Wherever a method is named below, the value is a machine-learned estimate of what it would give, not a calculation or measurement. Some random noise has been added.

Next is Al on the Zr sublattice paired with substitutional Ge on the Zr site at nearest-neighbour distance in monoclinic ZrO2, where surrogate HSE06 puts the pair binding energy (energy of the isolated neutral defects minus that of the neutral pair) at about 0.2 eV.
Modelling substitutional Sn at the Fe/Ge(110) interface (remark: an idealized interface) with surrogate r2SCAN, one finds that the interfacial segregation energy (energy at the preferred interface site, taking the semiconductor interior as zero) is 0.0 eV.
The surrogate HSE06 number for the defect-pair binding energy of an interstitial Au atom next to the Sb_Ti substitutional defect in rutile TiO2 (remark: all defects neutral) is 1.57 eV.
We consider one Br atom in place of a host N atom and a single Mn interstitial in adjacent positions in the bulk hexagonal BN lattice (remark: all defects neutral), for which the surrogate HSE06 defect-pair binding energy is about 2.4 eV.
The entry for Mn at an interstitial site paired with one Li atom in place of a host W atom at nearest-neighbour distance in WS2 (P63/mmc) (remark: all defects neutral) records the surrogate HSE06 pairwise binding energy as about 4.0 eV.
Based on surrogate HSE06, the neutral complex binding energy for Si3N4 containing one Li atom in an interstitial position and Na substituting for Si as nearest neighbours is estimated at 5.33 eV.
If you need the defect-pair binding energy (all species neutral, positive for attraction) for a pair of adjacent defects in rutile TiO2 comprising Cl at an interstitial site and Te at a site normally held by O, surrogate HSE06 gives 1.0 eV.
Based on surrogate HSE06, the complex binding energy (sum of the two neutral formation energies minus that of the neutral pair) for Bi at a site normally held by Ge and Co on the Ge sublattice on neighbouring sites in GeO2 (P3121) is estimated at 4.7 eV.
Property: segregation energy (dopant energy at the best interface site minus that inside the semiconductor); system: N on a host lattice site in the interfacial region of HfB2/Si(001) (remark: an idealized interface); surrogate r2SCAN value: about -4.08 eV.
Property: work of separation; system: the Bi(0001)/ZrO2(001) (baddeleyite structure) interface after the addition of 12.1 Cl atoms per square nanometre (remark: this method failed a lab check: a work of adhesion's change between two substrates); surrogate r2SCAN+rVV10 value: 0.2 J/m2.
